Surrogate-model predictions for possibly hypothetical materials (not first-principles results):

[ML-r2SCAN+U] GaGdO₃ (P2₁/m, monoclinic), Ga–Gd antisite pair, charge: 0: energy to exchange two nearby atoms = 2.45 eV